Approximate values from a learned model for known or invented materials (not calculations).

Compound  Theory  Remark  Predicted Tauc-plot optical bandgap [eV]
Si₁₆Sb₃₀Te₃₁Se₂₃ glass  ML-r²SCAN with HSE06's shift  a learned potential made the glass; this method failed a lab check  0.99